Estimates for ideal, clean interfaces

[surrogate r²SCAN+rVV10] orthorhombic Nb3B4(001)/tetragonal K2PtCl4(001) (remark: this method failed a lab check: work of separation): work of separation W_sep = 1.62 J m⁻²